Surrogate-model predictions

surrogate HSE gives the Se$_{O}$-Zn$_{Ga}$ complex in monoclinic gallium oxide an E$_{b}$ (Se$_{O}^{×}$ + Zn$_{Ga}$′ → (Se$_{O}$–Zn$_{Ga}$)′, positive = bound) of 0.23 eV.

ML-estimated HSE gives the In$_{C}$-P$_{C}$ complex in C (carbon) (space group Fd$\bar{3}$m) (remark: shallow levels aren't counted) an ε(0/1+) − E$_{v}$ of 1.01 eV.

ML-estimated HSE predicts that migration of the Cd$_{Si}$–Va$_{Si}$ pair in 3C-silicon carbide (q = -2) has a migration barrier of 4.1 eV.

ML-estimated r²SCAN gives vanadium diffusing interstitially in diamond-cubic silicon (q = +1) a migration barrier of 1.26 eV.

ML-HSE predicts that the Ga$_{O}$-F$_{i}$ complex in wurtzite zinc oxide (space group P6$_{3}$mc) (remark: shallow levels aren't counted) has an ε(0/2+) − E$_{v}$ of 1.45 eV.

ML-estimated HSE gives the Al$_{N}$-Ca$_{Al}$ complex in wurtzite aluminum nitride (remark: shallow levels aren't counted) an ε(0/1+) − E$_{v}$ of 3.53 eV.

ML-predicted r²SCAN gives phosphorus diffusing interstitially in ordered zinc blende Si$_{0.5}$Ge$_{0.5}$ (q = 0) a migration barrier of 0.66 eV.

estimated HSE gives Ca on Si's site next to P on O's site in α-quartz SiO2 (space group P3221) (remark: shallow levels aren't counted) an ε(1-/0) − E$_{v}$ of 3.95 eV.

ML-HSE predicts that the Ba$_{B}$-Si$_{B}$ complex in BN (boron nitride) (space group F$\bar{4}$3m) has an E$_{b}$ (E$_{F}$ = E$_{v}$ + E$_{g}$/2, positive = bound) of 0.75 eV.

ML-predicted HSE predicts that the Hf$_{Ga}$-S$_{P}$ complex in zinc blende gallium phosphide has an E$_{b}$ (Hf$_{Ga}^{•}$ + S$_{P}^{•}$ → (Hf$_{Ga}$–S$_{P}$)$^{••}$, positive = bound) of -0.41 eV.

surrogate r²SCAN predicts that antimony diffusing interstitially in rhombohedral lithium tantalate (q = +3) has a migration barrier of 2.07 eV.

surrogate HSE gives the Mg$_{Ge}$-Ni$_{i}$ complex in diamond-cubic germanium (space group Fd$\bar{3}$m) (remark: shallow levels aren't counted) an E$_{c}$ − ε(2-/1-) of 0.21 eV.

ML-predicted HSE gives the Lu$_{Mo}$-S$_{Mo}$ complex in 2H-molybdenum disulfide (space group P6$_{3}$/mmc) an E$_{b}$ (neutral defects, positive = bound) of 0.65 eV.

ML-HSE gives the Na$_{Al}$-P$_{O}$ complex in theta-alumina (remark: shallow levels aren't counted) an ε(4+/5+) − E$_{v}$ of 0.27 eV.

estimated HSE predicts that arsenic diffusing interstitially in bixbyite yttrium oxide (q = +1) has a migration barrier of 1.12 eV.

ML-estimated HSE predicts that the Va$_{O}$-Fe$_{i}$ complex in baddeleyite-type hafnium oxide has an E$_{b}$ (E$_{F}$ = E$_{v}$ + E$_{g}$/2, positive = bound) of 0.21 eV.